Estimated by a model fitted to DFT

When FeSi-type RhSi (001) with a Co (0001) overlayer is calculated with ML-r²SCAN+rVV10 (remark: this method has passed no lab check, and failed one on pairs that react), the work of separation is 3.45 J/m². We ran ML-r²SCAN+rVV10 on C2/m Pt3Si(11-1) on Fm-3m LaH2(110) and found that its work of separation is 2.76 J/m². We ran ML-r²SCAN+rVV10 on bcc V (110) deposited on tetragonal TiAlN2 (001) [rock salt (100)] and found that its work of separation is 4.05 J/m². When antiperovskite Ti3InN (100) deposited on tetragonal CdSnAs2 (100) is calculated with ML-r²SCAN+rVV10 (remark: this method failed a lab check: work of separation), the work of separation is 2.19 J/m².